Rough figures, taken from calculations and perturbed at random.

Going by approximate r2SCAN meta-GGA, the migration barrier (in all three dimensions) for Sn migration by the interstitial mechanism in CaF2 (Fm-3m, fluorite-type, charge 0) (remark: r2SCAN's barrier changed by -0.34 eV from the smaller supercell to the larger, so it may not be converged in the cell's size) should be about 1.0 eV.
The table lists the approximate HSE06 hybrid DFT migration barrier (in all three dimensions) for H interstitial migration in zinc-blende BAs (F-43m, +1 charge state) as 1.6 eV.
For Cu interstitial migration in rhombohedral LaAlO3 (R-3c, +1 charge state), the approximate r2SCAN meta-GGA migration barrier (in all three dimensions) is about 1.81 eV.
The approximate r2SCAN meta-GGA number for the migration barrier (within the (0 0 1) plane) of Ca interstitial migration in ordered zinc-blende In0.5Ga0.5As (P-4m2, +2 charge state) is 0.53 eV.
The short answer is that the approximate HSE06 hybrid DFT migration barrier (within the (0 0 1) plane) for Ge interstitial migration in bulk 2H-MoS2 (P63/mmc, neutral) (remark: r2SCAN's barrier changed by -0.16 eV from the smaller supercell to the larger, so it may not be converged in the cell's size) is about 0.70 eV.
The short answer is that the approximate r2SCAN meta-GGA migration barrier (within the (0 0 1) plane) for the Y–vacancy pair moving on the Zr sublattice in tetragonal ZrO2 (P42/nmc, -5 charge state) (remark: r2SCAN's barrier changed by -0.88 eV from the smaller supercell to the larger, so it may not be converged in the cell's size; The guest and the vacancy have formal charges of one sign, so they may repel, and be kept together only by the definition; With this defect the whole of the smaller supercell can distort from the tetragonal structure, and fall in r2SCAN by 0.9 eV; The lowest form's or the saddle's largest moves, in the smaller cell and then in HSE06, add up to over 0.8 Å, so HSE06's value is less sure) is 3.09 eV.
For the Te–vacancy pair moving on the Ge sublattice in diamond-cubic Ge (Fd-3m, -2 charge state), the approximate r2SCAN meta-GGA migration barrier (in all three dimensions) is about 1.01 eV.
The approximate r2SCAN meta-GGA number for the migration barrier (along [0 0 1]) of Mo interstitial migration in corundum Al2O3 (R-3c, +3 charge state, unpaired electrons: 3) (remark: 1 of the search's elastic bands or relaxations gave no result, which could hide a lower path) is about 4.13 eV.
Density functional theory with approximate HSE06 hybrid DFT puts the migration barrier (in all three dimensions) for the F–vacancy pair moving on the O sublattice in α-quartz SiO2 (P3221, +1 charge state) (remark: r2SCAN's barrier changed by +0.31 eV from the smaller supercell to the larger, so it may not be converged in the cell's size; The r2SCAN search in 72 sites also met a path whose top is at only about 4.1 eV; At the highest saddle the closed shell isn't the lowest electronic state) at about 5.78 eV.
For Mo migration by the vacancy mechanism in Rh (Fm-3m, fcc, on Rh's site, paired with a vacancy of Rh), approximate r2SCAN meta-GGA gives the migration barrier (in all three dimensions) as about 2.4 eV.
